Approximate values: calculated results with some random noise added.

Checked the approximate r2SCAN (VASP, relaxed) shift of the electron barrier for P for Si in plane 1 (site 2, with 2 Ti, 2 Ge and 2 Si as neighbours) at a contact of amorphous Ti0.33(Si,Ge)0.67 on Si0.5Ge0.5, sample 4 and got -0.26 eV.
Note on B for Si in the film (site 1, with 1 Y and 3 Si as neighbours) at a contact of amorphous Y0.33Si0.67 on Si, sample 4: shift of the electron barrier with approximate HSE06 + spin-orbit coupling is 0.06 eV.
The approximate HSE06 + spin-orbit coupling functional places the shift of the electron barrier for B for Si in plane 3 (site 2, with 2 Ge and 2 Si as neighbours) at a contact of amorphous Ti0.33(Si,Ge)0.67 on Si0.5Ge0.5, sample 1 at about 0.7 eV.
The approximate r2SCAN (VASP, relaxed) prediction for the shift of the electron barrier of the gallium impurity occupying silicon site 3 in plane 2, surrounded by 4 Si, at an amorphous Zr₀.₅₀Si₀.₅₀ contact on silicon (sample 1) is about 0.35 eV.
For the a-Ti₀.₅₀(Si,Ge)0.50/Si₀.₅Ge₀.₅ junction (sample 10) with one Ge atom of the amorphous film (site 11, next to 6 Ti and 2 Si) replaced by P, the shift of the electron barrier expected from approximate HSE06 (VASP, unrelaxed, k points: 2) is -0.02 eV.
The shift of the electron barrier for the Si/amorphous Ti₀.₅₀Si₀.₅₀ interface (sample 15) with B in place of Si at site 4 of layer 2 (neighboring atoms: 1 Ti and 4 Si), according to approximate r2SCAN (Ansatz, on VASP's structure), is 0.3 eV.
Method: approximate r2SCAN (VASP, relaxed); property: shift of the electron barrier; structure: the Si/amorphous Co₀.₅₀Si₀.₅₀ interface (sample 1) with In in place of Si at site 2 of layer 1 (neighboring atoms: 3 Co and 4 Si); value: -0.11 eV.
[approximate r2SCAN (VASP, relaxed, force limit: 0.01)] The shift of the electron barrier for substitutional Se on Si site 9 (5 Ti and 1 Si neighbors) in the film of the amorphous Ti₀.₅₀Si₀.₅₀/Si contact (sample 10) is about -0.02 eV.
Using approximate HSE06 (VASP, unrelaxed, k points: 2), we find that the shift of the electron barrier for the Si/amorphous Ti₀.₅₀Si₀.₅₀ interface (sample 26) with P in place of Si at site 2 of layer 2 (neighboring atoms: 1 Ti and 4 Si) is -0.17 eV.
For the phosphorus impurity occupying silicon site 2 in plane 2, surrounded by 4 Si, at an amorphous Co₀.₅₀Si₀.₅₀ contact on silicon (sample 2), the approximate HSE06 + spin-orbit coupling shift of the electron barrier is about -0.53 eV.
